1. amorphous 59.1B$_2$O$_3$-22.7Al$_2$O$_3$-18.2ZnO (mol%): ML-r²SCAN+rVV10 (remark: a learned potential made the glass) Young's modulus 56 GPa
2. amorphous Sr59Ga34Al7 oxide: ML-r²SCAN+rVV10 (remark: a learned potential made the glass) Young's modulus 65 GPa
3. amorphous Si81Ca11Al8 oxynitride with 37% N: ML-r²SCAN+rVV10 (remark: a learned potential made the glass) Young's modulus 125 GPa
4. amorphous Cu67Al20Zr13 oxynitride with 11% N: ML-r²SCAN+rVV10 (remark: a learned potential made the glass) Young's modulus 94 GPa
5. amorphous Zn81Ge10Al9 oxide: ML-r²SCAN+rVV10 (remark: a learned potential made the glass) Young's modulus 90 GPa
6. amorphous Sn65Al35 oxide: ML-r²SCAN+rVV10 (remark: a learned potential made the glass) Young's modulus 144 GPa
7. amorphous Cu39Si38Y23 oxynitride with 22% N: ML-r²SCAN+rVV10 (remark: a learned potential made the glass) Young's modulus 98 GPa
8. amorphous Zr$_{0.57}$La$_{0.43}$O$_{0.714}$N$_{0.714}$: ML-r²SCAN+rVV10 (remark: a learned potential made the glass) Young's modulus 102 GPa